crystal	symmetry	functional	Abbe number
Ca₂Mo₃O₈	P6₃mc, No. 186	ML-r²SCAN+U shifted to the HSE06 gap	9.4
K₂Pb(OH)₆ (potassium hexahydroxoplumbate(IV))	R-3, No. 148	ML-r²SCAN shifted to the HSE06 gap	30.0